Rough figures, taken from calculations and perturbed at random

At the approximate DFT-HSE06 level, Sc on Al's site next to a vacancy of Al in wurtzite AlN (P63mc) (remark: Sc_Al–v_Al can rearrange into a lower defect; v_Al can rearrange into a lower defect) shows an association energy (positive if bound) for neutral pair from neutral constituents of -0.54 eV.